Surrogate-model predictions

{"formula": "HfIr3(100)/HfW2(111) stack", "xc": "surrogate r2SCAN+rVV10", "work of separation W_sep [J/m²]": 6.8}
{"formula": "Zn(0001) on top of LaPO4(001)", "xc": "surrogate r2SCAN+rVV10", "remark": "this method failed a lab check: a work of adhesion's change between two substrates", "work of separation W_sep [J/m²]": 0.4}
{"formula": "Ba3As2O8(01-12)/YNiBi(110) stack", "xc": "surrogate r2SCAN+rVV10", "work of separation W_sep [J/m²]": 0.8}
{"formula": "Ru4Si3(001)/NbC(100) stack", "xc": "surrogate r2SCAN+rVV10", "work of separation W_sep [J/m²]": 2.6}
{"formula": "Fd-3m LuRh2(110) on Pm-3m HoMg(100)", "xc": "surrogate r2SCAN+rVV10", "work of separation W_sep [J/m²]": 3.7}
{"formula": "SrF2(111)/Ag2BaSnS4(010) stack", "xc": "surrogate r2SCAN+rVV10", "work of separation W_sep [J/m²]": 0.3}
{"formula": "Fm-3m ErSb(100) on Pm-3n Nb3Ge(110)", "xc": "surrogate r2SCAN+rVV10", "work of separation W_sep [J/m²]": 2.3}
{"formula": "LaMg(110)/NbGa3(001) stack", "xc": "surrogate r2SCAN+rVV10", "work of separation W_sep [J/m²]": 2.4}
{"formula": "Co2Al9(001)/Y3Ge5(001) stack", "xc": "surrogate r2SCAN+rVV10", "work of separation W_sep [J/m²]": 2.3}
{"formula": "Ti6Ge5(011)/TiGe2(111) stack", "xc": "surrogate r2SCAN+rVV10", "work of separation W_sep [J/m²]": 3.1}
{"formula": "YPt3(100)/cubic GeTe(110) stack", "xc": "surrogate r2SCAN+rVV10", "remark": "this method failed a lab check: work of separation", "work of separation W_sep [J/m²]": 2.6}
{"formula": "NiSb2(010)/Sb2S3(101) stack", "xc": "surrogate r2SCAN+rVV10", "remark": "this method failed a lab check: work of separation", "work of separation W_sep [J/m²]": 0.5}
{"formula": "Ir(111)/ScB2(0001) stack", "xc": "surrogate r2SCAN+rVV10", "work of separation W_sep [J/m²]": 5.4}
{"formula": "Nb(110) on top of α-silicon nitride-structured Si3N4(0001)", "xc": "surrogate r2SCAN+rVV10", "remark": "this method failed its lab check", "work of separation W_sep [J/m²]": 3}
{"formula": "YGa2(0001)/TiGe2(010) stack", "xc": "surrogate r2SCAN+rVV10", "work of separation W_sep [J/m²]": 2.5}
{"formula": "TiAl3(101)/V2AlC(0001) stack", "xc": "surrogate r2SCAN+rVV10", "work of separation W_sep [J/m²]": 4.2}